# ML estimates for possibly hypothetical materials (not simulated directly)

With ML-r2SCAN, we obtain for a-Al2O3 with a crystalline HfPdN2 overlayer (remark: a learned potential made the glass; this method failed a lab check) a gate electrode EWF of 4.21 eV.
Calculations on a-Al2O3 with a Ru3Os overlayer, with 2 O/nm² at the interface with ML-r2SCAN (remark: a learned potential made the glass; this method failed a lab check) yield a gate electrode EWF of 4.85 eV.
Calculations on Tl3Y on amorphous Al2O3 with ML-r2SCAN (remark: a learned potential made the glass; this method failed a lab check) yield a gate electrode EWF of 3.60 eV.
Calculations on a-Al2O3 with a Ru3Mo overlayer with ML-r2SCAN (remark: a learned potential made the glass; this method failed a lab check) yield a gate electrode EWF of 4.41 eV.
With ML-r2SCAN, we obtain for a-ZrO2 with an AlGa overlayer (remark: a learned potential made the glass; this method failed a lab check) a gate electrode EWF of 3.73 eV.
With ML-r2SCAN, we obtain for a-ZrO2 with a crystalline Ti3NbC4 overlayer, with 2 O/nm² at the interface (remark: a learned potential made the glass; this method failed a lab check) a gate electrode EWF of 3.69 eV.
With ML-r2SCAN, we obtain for a-HfSiO4 with a crystalline MoScN2 overlayer (remark: a learned potential made the glass; this method failed a lab check) a gate electrode EWF of 3.90 eV.
Calculations on a-HfO2 with a crystalline W3VC4 overlayer with ML-r2SCAN (remark: a learned potential made the glass; this method failed a lab check) yield a gate electrode EWF of 4.31 eV.
Calculations on a-HfO2 with a W3Ta overlayer, with 2 O/nm² at the interface with ML-r2SCAN (remark: a learned potential made the glass; this method failed a lab check) yield a gate electrode EWF of 3.96 eV.
Calculations on a-HfO2 with a crystalline YAlN2 overlayer with ML-r2SCAN (remark: a learned potential made the glass; this method failed a lab check) yield a gate electrode EWF of 3.60 eV.
Calculations on a-Al2O3 with a MnSi overlayer with ML-r2SCAN (remark: a learned potential made the glass; this method failed a lab check) yield a gate electrode EWF of 4.30 eV.
With ML-r2SCAN, we obtain for a-Al2O3 with an IrLa overlayer, with 7 O/nm² at the interface (remark: a learned potential made the glass; this method failed a lab check) a gate electrode EWF of 3.64 eV.
With ML-r2SCAN, we obtain for a-HfSiO4 with a crystalline YZrN2 overlayer (remark: a learned potential made the glass; this method failed a lab check) a gate electrode EWF of 3.62 eV.
With ML-r2SCAN, we obtain for a-Al2O3 with a W3Ru overlayer, with 4.5 O/nm² at the interface (remark: a learned potential made the glass; this method failed a lab check) a gate electrode EWF of 4.66 eV.
With ML-r2SCAN, we obtain for a-HfSiO4 with a MoNb overlayer, with 2 O/nm² at the interface (remark: a learned potential made the glass; this method failed a lab check) a gate electrode EWF of 4.23 eV.
Calculations on a-HfO2 with a CoAg overlayer with ML-r2SCAN (remark: a learned potential made the glass; this method failed a lab check) yield a gate electrode EWF of 4.06 eV.